Estimates, from a fitted model

compound | ML-estimated hardness H [GPa]
Mg2CdSn3As6, 3.50
Ce(Fe2B)6, 14.1
TiCr2Fe2Co2Rh2, 3.51
YbRh3N, 4.85
Tl9CeS6, 0.71
LaHo2TaO7, 8.6
CrCoPd, 2.52
CuInSi, 5.1
Pnma SrInTlS3, 1.53
Hf0.94Si0.06N1.33, 21.6
Fe0.9Yb0.1BiO3, 5.1
Y3Cd3S2F11, 3.14
La0.73Ho2.27NbO7, 8.5
Lu3B4, 13.0
SrGdNiO3, 6.9
Pm-3m MnAl5CoCuNiPt, 5.9
GaFeSbPd, 4.05
SrV2ZnO7, 5.1
Zr3Pt4, 7.5
CrCo2, 2.98
Pd1.2Pt1.8, 0.78
PtRhCuPd, 1.72
Ti0.89Ta0.11O0.0018, 3.05
Mn3S4, 2.60
perovskite-type ErCRh3, 4.27
BaLuCuO3, 5.8
La2ZnGe2, 4.33
NdMn1.98Mo0.02Si2, 6.4
Hf3CO2, 18.6
Nb8.65Fe4.35, 8.5
Ti3GaC2, 6.0
BaLaAgS3, 2.16